Estimated by a model fitted to DFT

{"compound": "orthorhombic NiGe(101)/hexagonal NbAu2(10-11) stack", "method": "ML-r2SCAN+rVV10", "ideal work of separation (W_sep) [J/m²]": 2.88}
{"compound": "orthorhombic PdGe(101)/cubic Yb(111) stack", "method": "ML-r2SCAN+rVV10", "ideal work of separation (W_sep) [J/m²]": 2.67}
{"compound": "trigonal CaI2(0001)/cubic Na2S(111) stack", "method": "ML-r2SCAN+rVV10", "ideal work of separation (W_sep) [J/m²]": 0.19}
{"compound": "cubic ScS(100)/rhombohedral Sb2TeSe2(0001) stack", "method": "ML-r2SCAN+rVV10", "remark": "this method failed a lab check: work of separation", "ideal work of separation (W_sep) [J/m²]": 0.57}
{"compound": "cubic LaSe(100)/orthorhombic CaBr2(100) stack", "method": "ML-r2SCAN+rVV10", "remark": "this method failed a lab check: work of separation", "ideal work of separation (W_sep) [J/m²]": 0.43}
{"compound": "Fd-3m LaMg2(100) on Cmcm DyCl3(001)", "method": "ML-r2SCAN+rVV10", "remark": "this method failed a lab check: work of separation", "ideal work of separation (W_sep) [J/m²]": 1.24}
{"compound": "cubic CoGa(110)/tetragonal Ti5Te4(110) stack", "method": "ML-r2SCAN+rVV10", "ideal work of separation (W_sep) [J/m²]": 1.26}
{"compound": "cubic TiNiSn(110)/rhombohedral LaSb5O12(10-14) stack", "method": "ML-r2SCAN+rVV10", "ideal work of separation (W_sep) [J/m²]": 2.69}